These calculated values have been blurred a little, so none is exact

orthorhombic hafnium oxide (HfO$_{2}$) (Pca2$_{1}$, orthorhombic), vacancy-hydrogen pair (V$_{Hf}$–H$_{i}$) by approximate DFT-HSE06 (remark: the host may rearrange around v_Hf–H_i(+2); a lower state of v_Hf–H_i(+2) may be missing; the host may rearrange around v_Hf–H_i(+1)) => double donor level (2+/+) above E$_{v}$ 0.13 eV
α-Al2O3 (R-3c), Ge on Al's site by approximate DFT-HSE06 => transition level (+/-) above E$_{v}$ 5.85 eV
hexagonal lanthanum oxide, strontium-strontium pair (SrLa–SrLa) by approximate DFT-HSE06 (remark: the host may rearrange around Sr_La–Sr_La(0)) => transition level (0/2-) above E$_{v}$ 1.32 eV
rhombohedral perovskite lanthanum aluminate, calcium-silicon pair (CaLa–SiAl) by approximate DFT-HSE06 => donor level (+/0) above E$_{v}$ -0.39 eV
rutile SnO2 (P42/mnm), N on O's site next to interstitial H by approximate DFT-HSE06 (remark: N_O–H_i(+5) may not be converged; the host may rearrange around N_O–H_i(+5)) => transition level (5+/2+) above E$_{v}$ 1 eV
beta-gallium oxide, sulfur-vacancy pair (SO–VGa) by approximate DFT-HSE06 (remark: S_O–v_Ga(+5) may not be converged; S_O–v_Ga(+3) can rearrange into a lower defect; S_O–v_Ga can rearrange into a lower defect) => transition level (5+/3+) above E$_{v}$ 1.87 eV
tetragonal hafnium silicate (HfSiO$_{4}$) (I4$_{1}$/amd, tetragonal), fluorine-vacancy pair (FO–VO) by approximate DFT-HSE06 => transition level (3+/+) above E$_{v}$ 3.05 eV
wurtzite gallium nitride (P6$_{3}$mc, hexagonal), indium-nitrogen pair (In$_{Ga}$–N$_{i}$) by approximate DFT-HSE06 => donor level (+/0) above E$_{v}$ 2.24 eV
zinc-blende GaAs (F-43m), C on As's site next to Cu on Ga's site by approximate DFT-HSE06 (remark: C_As–Cu_Ga(0) may not be converged) => acceptor level (0/-) above E$_{v}$ 0.21 eV
monoclinic ordered Hf$_{0.5}$Zr$_{0.5}$O$_{2}$ (Pc, monoclinic), lanthanum-tungsten pair (LaHf–WHf), long-range-ordered alloy by approximate DFT-HSE06 => double donor level (2+/+) above E$_{v}$ 0.39 eV
zircon (ZrSiO$_{4}$), oxygen–zirconium divacancy (VO–VZr) by approximate DFT-HSE06 (remark: v_O–v_Zr(-4) may not be converged) => transition level (2-/4-) above E$_{v}$ 4.98 eV
h-BN (P63/mmc), C on N's site next to Si on B's site by approximate DFT-HSE06 (remark: C_N–Si_B(-2) may not be converged) => transition level (0/2-) above E$_{v}$ 4.43 eV